Approximate values from a learned model for known or invented materials (not calculations).

When La2PdTe in Cmcm, orthorhombic is calculated with ML-DFT (r2SCAN) (remark: without LO-TO splitting), the highest-frequency Γ mode without LO–TO splitting is 145 cm⁻¹.